ML-DFT-r2SCAN gives a neutral O vacancy in Li2Sc2W3TeO16 in C2/m (O-rich) an E_form of 1.87 eV. ML-r2SCAN+rVV10 predicts that Ni0.04Si0.8B0.16 glass (density 2.479 g/cm³) (remark: a learned potential made the glass) has a Young's modulus of 132 GPa. ML-DFT-r2SCAN gives Ti3Ag2Ge3 in Cmcm a modulus of rigidity (G) of 46.6 GPa. ML-DFT-HSE06 gives AgMg2WO6 (001) in P21/c (from the bulk band edges) an ionisation energy of 6.73 eV. ML-r2SCAN with hybrid band edges gives the a-Ta0.7Si0.3O1.43N0.61–4H-SiC interface (remark: a learned potential made the glass; this method failed a lab check) an electron barrier from 4H-SiC into Ta0.7Si0.3O1.43N0.61 of 0.13 eV. ML-r2SCAN+rVV10 predicts that FeAsGeSe5 in P21/c has an estimated band gap of 0.75 eV. an ML model of a dielectric-dependent hybrid + spin-orbit coupling predicts that the interface of β-AlxIn1−xGaO3 (x = 0.75) with β-(AlxGa1−x)2O3 (x = 0.75), (−201) orientation, at the in-plane lattice constant of β-Al1.25Ga0.75O3 (remark: this method failed a lab check) has an electron barrier from β-Al0.75In0.25GaO3 into β-Al1.5Ga0.5O3 of 0.83 eV. ML-DFT-r2SCAN gives Ta0.45Sn0.07Ge0.31Te0.17 glass (remark: a learned potential made the glass) a low-frequency dielectric constant of 20.6.